These calculated values have been blurred a little, so none is exact

Within approximate HSE06, a nearest-neighbor pair of Mg in place of one B atom and Be on the B site in cubic BN is found to have a binding energy (positive if they attract) (between neutral defects) of 0.83 eV.
Within approximate HSE06, the first-neighbour pair formed by substitutional F on the O site and a vacancy left by a missing Hf atom in Hf0.5Zr0.5O2 in hafnia's polar orthorhombic form, with Hf and Zr in alternate (001) planes (remark: the host may rearrange around F_O–v_Hf(0); F_O–v_Hf can rearrange into a lower defect; v_Hf(0) can rearrange into a lower defect; the host may rearrange around v_Hf(0); v_Hf can rearrange into a lower defect) is found to have a binding energy (positive if they attract) (between neutral defects) of 4.65 eV.